Learned estimates of DFT results for materials that may not exist

ML-r²SCAN gives URhPd4 (space group F-43m) an incompressibility K of 179 GPa.

ML-r²SCAN predicts that Zr4NbN5 (space group I4/mmm) has an incompressibility K of 272 GPa.

ML-r²SCAN gives CaCo2GaSi (space group I-4m2) an incompressibility K of 92 GPa.

ML-r²SCAN predicts that Ca2Rh3SnGe4 (space group P-4m2) has an incompressibility K of 107 GPa.

ML-r²SCAN predicts that VMoRh (space group P4/nmm) has an incompressibility K of 249 GPa.

ML-r²SCAN gives Ba3NbO6 (space group C2/m) an incompressibility K of 87 GPa.

ML-r²SCAN predicts that Dy7MnCo2Pt8Au7 (space group C2/m) has an incompressibility K of 136 GPa.

ML-r²SCAN+rVV10 gives PdIn2Se4 (space group P-3m1) an incompressibility K of 32 GPa.

ML-r²SCAN+U predicts that Na3VTa3O9As (space group P213) has an incompressibility K of 97 GPa.

ML-r²SCAN gives CoCu2Al3 (space group P-3m1) an incompressibility K of 150 GPa.

ML-r²SCAN predicts that Ti11Zn6Si3Mo2 (space group P-1) has an incompressibility K of 135 GPa.

ML-r²SCAN gives Zn3Pd3Al (space group R-3m) an incompressibility K of 132 GPa.

ML-r²SCAN gives ZrRu7O16 (space group Immm) an incompressibility K of 249 GPa.

ML-r²SCAN predicts that SiBi2PtAu10 (space group P-3m1) has an incompressibility K of 119 GPa.

ML-r²SCAN predicts that Ti3VRu2 (space group P4/mmm) has an incompressibility K of 181 GPa.

ML-r²SCAN predicts that YAu2Zn (space group Fm-3m) has an incompressibility K of 105 GPa.

ML-r²SCAN predicts that Sc4SnAl3 (space group R-3m) has an incompressibility K of 80 GPa.

ML-r²SCAN predicts that Ba4CaInAl5 (space group P-6m2) has an incompressibility K of 31 GPa.

ML-r²SCAN gives Pm14Mg2ZnNi7 (space group C2/m) an incompressibility K of 47 GPa.

ML-r²SCAN predicts that Sc3Ti12Zn5Fe6 (space group P4mm) has an incompressibility K of 101 GPa.

ML-r²SCAN gives Sr3Y3In5Si2B36 (space group C2/m) an incompressibility K of 131 GPa.

ML-r²SCAN predicts that La2Rh4MnSb3 (space group P-4m2) has an incompressibility K of 123 GPa.

ML-r²SCAN gives YBiO3 (space group Cm) an incompressibility K of 56 GPa.

ML-r²SCAN gives Al3Si4Ag5Mo5Os (space group Fmm2) an incompressibility K of 167 GPa.

ML-r²SCAN gives Sn3C2O8 (space group P21/c) an incompressibility K of 15 GPa.

ML-r²SCAN gives CaNi2Pd6Pt2 (space group P1) an incompressibility K of 156 GPa.

ML-r²SCAN predicts that Sr2TaCr2Rh (space group Imma) has an incompressibility K of 50 GPa.

ML-r²SCAN predicts that Hf3Mn8Al (space group Cm) has an incompressibility K of 80 GPa.

ML-r²SCAN gives CaMgRe2Si2 (space group P-3m1) an incompressibility K of 97 GPa.

ML-r²SCAN gives TlGe2P4 (space group I-42m) an incompressibility K of 38 GPa.

ML-r²SCAN predicts that Y5Ti2Co8Ge2 (space group Cmmm) has an incompressibility K of 101 GPa.

ML-r²SCAN gives AgSc(SO4)2 (space group C2/m) an incompressibility K of 29 GPa.